ML-DFT (PBEsol) predicts that Bi₂Se in #164 has a magnetic moment of 0.00 μB per atom.